Q: What does ML-HSE06 hybrid DFT give for CuTiSiO5 [P1]?
A: The estimated VBM–CBM gap is 3.64 eV.

Task: estimate the ML-r2SCAN meta-GGA result for tetragonal Sn₂Cu₂Li₃Na [P4₁].
Answer: K_0 47.4 GPa

Q: What does ML-r2SCAN meta-GGA give for the (0001) surface of V2C [R-3m]?
A: The work function Φ is 4.84 eV.

Q: What does ML-r2SCAN with hybrid band edges give for an a-Y₀.₉Ca₀.₁O₁.₄₅/ML molybdenum diselenide stack (remark: a learned potential made the glass; this method failed a lab check)?
A: The conduction-band offset ΔE_c (insulator relative to the semiconductor) is 3.01 eV.